Estimates, from a fitted model

# ML-estimated band gap E_g [electronvolts]; ML-estimated formation enthalpy [eV/at.]; ML-estimated Young's modulus [GPa]
scandium hydride ScH₃: 2.38, -0.52, 142
copper nickel oxide Cu₁.₉₃Ni₀.₀₇O: 2.34, -0.60, 27.3
BaLiAsS₄: 2.80, -1.2, 34.4
Na₃La₂B₂.₈Dy₀.₂O₉ (Amm2, no. 38): 5.14, -3.0, 89
Ga₀.₉₉Al₀.₀₁GeTe: 1.09, -0.39, 51
Ca2YbIrO6: 0.86, -2.6, 154
SiAsS3: 2.51, -0.50, 24.7
VBa₂BrO₇: 3.37, -2.2, 56
Ba0.8Zn0.2Se: 2.84, -2.0, 56
Ge₀.₉₄Sn₀.₀₆S: 1.54, -0.35, 48.3
Bi₂In₂Na₂Cl₈O₂₇: 4.60, -0.51, 33.8
NaInS1.45Se0.55: 2.81, -1.0, 62
I₂O₇: 3.11, -0.14, 58
thallium lanthanum selenide TlLaSe₂: 1.88, -1.6, 51
K1.2Rb1.8Na2SnAs3: 0.85, -0.56, 31.1
RbSnAs: 0.59, -0.45, 38.7
TiGeTe₄: 0.24, -0.49, 46.5
thallium silver titanium selenide TlAg₃TiSe₄: 1.47, -0.51, 28.3
GaP₀.₃Sb₀.₇: 1.00, -0.30, 95
Cu₁.₄₃Ag₀.₅₇ZnSnSe₄: 0.98, -0.46, 60
Na₀.₉₉C₀.₀₁BrO₂: 3.10, -0.76, 30.8
barium yttrium aluminum telluride Ba₂YAlTe₅: 1.46, -1.5, 44.0
SiO₀.₇₅S₁.₂₅: 5.14, -1.7, 46.1
NiNdTeO: 1.01, -1.9, 86
LiPrSn2Se6: 1.13, -1.0, 48.7
Fe₆Hf₃EuLa₂S₁₉: 0.74, -1.4, 84
strontium bismuth oxide SrBi₂O₄: 3.06, -1.8, 48.6
Ge₀.₂Si₀.₈O₃: 6.05, -2.0, 51
Cu₂VNb₃KS₁₃: 1.11, -0.9, 40.8
cerium terbium selenide CeTbSe₃: 1.07, -2.1, 80
Ho2CdTe0.8S3.2: 2.08, -1.8, 61
AgPSe₂: 1.89, -0.14, 37.6